Rough figures, taken from calculations and perturbed at random.

The approximate r²SCAN number for the segregation energy (from the interior of Si) of bismuth occupying Ge or Si lattice sites at the interface of germanium on (110)-oriented silicon (0.8×10¹⁴ per cm²) is -0.10 eV.
Going by approximate HSE, the binding energy (positive if they attract) (Fermi level at the conduction band's bottom) for a nearest-neighbor $\mathrm{F_{O}}$–$\mathrm{H_{i}}$ pair in polar orthorhombic hafnia (Pca2$_{1}$) should be about 0.39 eV.
Method: approximate r²SCAN; property: unrelaxed work of separation; structure: Be on amorphous ZrO2 (remark: a learned potential made the glass); value: 2.75 J/m².
Within the approximate r²SCAN with HSE06 band edges approximation, the electron barrier for a ZrRu$_{2}$/InAs (001) Schottky junction (remark: this method failed its lab check) takes the value about -0.14 eV.
The shift of the electron barrier obtained with approximate r²SCAN (VASP, relaxed) for carbon replacing silicon at site 2, surrounded by 2 Ti, 1 Ge and 2 Si, in an amorphous Ti$_{0.33}$(Si,Ge)0.67 film contacting Si$_{0.5}$Ge$_{0.5}$ (sample 2) is about 0.02 eV.
We report the approximate r²SCAN segregation energy at the deepest site for Ta with Ba in solid solution (700 K) as about -1.71 eV.
With approximate r²SCAN, the lowest energy found relative to the nearest pair (charge -1, 4.53 Å apart) for N on O's site next to Si on Hf's site in HfSiO4 (I41/amd) is 0.6 eV.
In this work, the electron barrier from the lower sheet into the upper for a BiOI/HfS$_{2}$ heterobilayer at the approximate r²SCAN+rVV10 with HSE06 band edges level is about -0.1 eV.
Modelling Mg on B's site next to a vacancy of B in BN (F-43m) (remark: Mg_B–v_B can rearrange into a lower defect) with approximate HSE, one finds that the binding energy (positive if they attract) (Mg_B(-1) + v_B(-2) → Mg_B–v_B(-3)) is -0.26 eV.
Q: What is the approximate HSE binding energy (positive if they attract) (between neutral defects) for a nearest-neighbor $\mathrm{La_{Hf}}$–$\mathrm{P_{Si}}$ pair in zircon-type hafnium orthosilicate? A: about 6.3 eV.
Turning to a nearest-neighbor $\mathrm{Si_{Zn}}$–$\mathrm{H_{i}}$ pair in wurtzite zinc(II) oxide (P6$_{3}$mc), the approximate HSE binding energy (positive if they attract) (between neutral defects) amounts to -0.29 eV.
For diffusion of the $\mathrm{W_{Rh}}$-$\mathrm{V_{Rh}}$ complex in cubic Rh (rhodium metal) (Fm-3m, fcc), approximate r²SCAN gives the vacancy formation energy as 1.70 eV.
Applied to a TiRu/AlN (0001) Schottky junction (remark: this method failed its lab check), approximate r²SCAN with HSE06 band edges gives the hole barrier as about 2.99 eV.
Here the transition level above valence band (+6/+4) for a nearest-neighbor $\mathrm{C_{O}}$–$\mathrm{Ge_{Zr}}$ pair in m-zirconium dioxide (remark: the host may rearrange around C_O–Ge_Zr(+6); C_O–Ge_Zr(+6) may not be converged) is given by approximate HSE as 1.9 eV.
The entry for a nearest-neighbor $\mathrm{S_{O}}$–$\mathrm{V_{O}}$ pair in monoclinic gallium(III) oxide records the approximate HSE binding energy (positive if they attract) (S_O(+2) + v_O(+2) → S_O–v_O(+4)) as -0.2 eV.
